1. NiPdAl2 (P4/mmm, no. 123): ML-r²SCAN unscreened plasma frequency 7.42 eV
2. Ni2RuInB (P4/mmm, no. 123): ML-r²SCAN unscreened plasma frequency 1.97 eV
3. Y6CuSe3S2 (C2/m, no. 12): ML-r²SCAN unscreened plasma frequency 2.77 eV
4. La8Zn4Ni3Sn4Pd18 (Cm, no. 8): ML-r²SCAN unscreened plasma frequency 2.55 eV
5. Y2AuGe3 (Fmmm, no. 69): ML-r²SCAN unscreened plasma frequency 3.15 eV
6. Ba7In28Cu3Ir2Au28 (Im-3, no. 204): ML-r²SCAN unscreened plasma frequency 3.16 eV
7. Y6Pu2Ga3Te3Pt10 (P-3m1): ML-r²SCAN unscreened plasma frequency 1.94 eV
8. Tc3NiP4 (Pm, no. 6): ML-r²SCAN unscreened plasma frequency 2.47 eV
9. Cu11Zn (P2/m, no. 10): ML-r²SCAN unscreened plasma frequency 8.27 eV
10. LaCu4Nb (Cmmm, no. 65): ML-r²SCAN unscreened plasma frequency 3.96 eV
11. La3Ta2O (C2/c, no. 15): ML-r²SCAN unscreened plasma frequency 2.37 eV
12. Zr3Mn6InPt6 (Cm, no. 8): ML-r²SCAN unscreened plasma frequency 1.96 eV
13. Mg6HgIn (P-6m2, no. 187): ML-r²SCAN unscreened plasma frequency 5.87 eV
14. Y2ZrAu6 (C2/m, no. 12): ML-r2SCAN, from the Fermi surface mean free-carrier plasma frequency ω_pl 3.40 eV
15. MgAg3Zn (R-3m): ML-r²SCAN unscreened plasma frequency 7.46 eV
16. Hf3CoN (Cmcm, no. 63): ML-r²SCAN unscreened plasma frequency 2.57 eV
17. Al4Cr14Ga4Au3 (P2/m, no. 10): ML-r²SCAN unscreened plasma frequency 1.94 eV
18. Cu6Zn8Fe (R-3): ML-r²SCAN unscreened plasma frequency 4.90 eV
19. Cu3S2Br (Cc, no. 9): ML-r²SCAN unscreened plasma frequency 2.80 eV
20. Hf2NbFe (P4/mmm): ML-r²SCAN unscreened plasma frequency 4.72 eV
21. GdPd2Ge (Pnma): ML-r²SCAN unscreened plasma frequency 2.35 eV
22. Al6ZnCdAg7 (I-4, no. 82): ML-r²SCAN unscreened plasma frequency 5.56 eV
23. NaC7Bi3 (P6/m): ML-r2SCAN, from the Fermi surface mean free-carrier plasma frequency ω_pl 4.05 eV
24. GdRh3C (Pm-3m, no. 221): ML-r²SCAN plasma energy ħω_p (r2SCAN) 2.12 eV